Rough figures, taken from calculations and perturbed at random

compound	space group	system	method	remark	E_c − ε(1+/1-) [eV]
monoclinic HfO2	P21/c	Ca on Hf's site next to interstitial Li	approximate HSE06 hybrid DFT	the host may rearrange around Ca_Hf–Li_i(+1)	4.69